Estimates, from a fitted model

For each compound: ML-estimated Debye θ [kelvins]; ML-estimated melting point [K]; ML-estimated bulk modulus [GPa]; ML-estimated enthalpy of formation [eV/at.]
Ta0.82V0.18 = 250 2600 185 -0.01
Bi4As7Pd9 = 190 910 105 -0.35
La6Zn16Ag5Pd8 = 250 1200 92 -0.51
Zr0.4Ti0.6As1.58Se0.39 = 380 1600 113 -0.9
CdW = 280 1700 150 0.29
ScPdBi = 250 1500 95 -0.9
Y6As2Rh (space group Imm2) = 260 1700 70 -1.0
B4AsSi3 = 810 1800 140 -0.19
Si2Au = 320 1100 113 -0.03
LiPd2Al = 310 1500 127 -0.78
Mg2.85Zn0.15Sb1.4925Bi0.4975Te0.01 = 210 1200 42.5 -0.45
EuCu2PGe = 270 1300 76 -0.63
CuIr2Te2.8S1.2 = 180 1300 85 -0.31
LiCaAs = 390 1600 46.2 -1.2
V2Si3 = 730 1900 168 -0.42
SbRhSe = 330 1600 128 -0.63
Nb0.43V0.57B2 (space group P6/mmm) = 970 3100 270 -0.73
TiCoTe = 320 1600 92 -0.54
SrCoSi (space group P6_3/mmc) = 270 1400 35.5 -0.46
Ba0.4Ca0.6Pb3 = 130 950 36.7 -0.41
Ho0.98Y0.02 = 190 1700 41.1 -0.08
CrH17N4Br2S3 = 290 550 16.1 -0.44
Eu0.6La0.4Pd3 = 250 1700 123 -0.72
K3Ga2Bi3S9 = 200 1000 26.4 -0.9